{"formula": "TiPbO4", "sg": "Cmmm", "case": "(010) surface, from the bulk band edges", "xc": "ML-DFT-HSE06", "electron affinity [eV]": 5.96}